Estimated by a model fitted to DFT

Q: What does ML-r2SCAN+rVV10 give for a film of cubic ErSb (100) on face-centered cubic Ni (111)?
A: The work of separation W_sep is 2.55 J m-2.

Q: What does ML-r2SCAN+rVV10 give for a film of orthorhombic W₂C (101) on β-W (111)?
A: The work of separation W_sep is 6.39 J m-2.

Task: estimate the ML-r2SCAN+rVV10 result for a film of α-W (111) on cubic MgAu (111).
Answer: work of separation W_sep 3.83 J m-2

Task: estimate the ML-r2SCAN+rVV10 result for Pm-3m VTc(110) on Fm-3m TiC(100).
Answer: work of separation W_sep 4.05 J m-2

Q: What does ML-r2SCAN+rVV10 give for Pn-3m Ag2O(100) on Aea2 Si2CN4(100)?
A: The work of separation W_sep is 1.66 J m-2.

Q: What does ML-r2SCAN+rVV10 give for a film of cubic Fe (110) on orthorhombic Si₂CN₄ (100) (remark: this method failed a lab check: work of separation)?
A: The work of separation W_sep is 2.07 J m-2.

Task: estimate the ML-r2SCAN+rVV10 result for a film of body-centered tetragonal In (001) on TiSi₂ (001) (Fddd).
Answer: work of separation W_sep 1.59 J m-2

Task: estimate the ML-r2SCAN+rVV10 result for Cu₃Au (111) in contact with SnO (001) (remark: this method failed a lab check: a work of adhesion's change between two substrates).
Answer: work of separation W_sep 1.21 J m-2

Task: estimate the ML-r2SCAN+rVV10 result for Rh (111) in contact with ZrSi₂ (001) (remark: this method has passed no lab check, and failed one on pairs that react).
Answer: work of separation W_sep 4.49 J m-2

Q: What does ML-r2SCAN+rVV10 give for a film of face-centered cubic Ni (110) on cubic ZrO₂ (111) (remark: this method failed a lab check: work of separation)?
A: The work of separation W_sep is 1.55 J m-2.

Q: What does ML-r2SCAN+rVV10 give for a film of fcc Cu (110) on B2 TiRe (111)?
A: The work of separation W_sep is 4.06 J m-2.

Task: estimate the ML-r2SCAN+rVV10 result for a film of hexagonal Co (0001) on tetragonal FePd (101).
Answer: work of separation W_sep 3.86 J m-2

Q: What does ML-r2SCAN+rVV10 give for Pnma PdSi(011) on Cmc21 Zn2PN3(100) (remark: this method failed a lab check: work of separation)?
A: The work of separation W_sep is 1.78 J m-2.

Task: estimate the ML-r2SCAN+rVV10 result for a film of orthorhombic YGe₃ (010) on rhombohedral SmSI (0001) (remark: this method failed a lab check: work of separation).
Answer: work of separation W_sep 0.91 J m-2

Q: What does ML-r2SCAN+rVV10 give for a film of cubic BN (100) on cubic MgS (100)?
A: The work of separation W_sep is 2.12 J m-2.

Task: estimate the ML-r2SCAN+rVV10 result for a film of tetragonal NbAs (103) on cubic Li₂Te (111) (remark: this method failed a lab check: work of separation).
Answer: work of separation W_sep 0.57 J m-2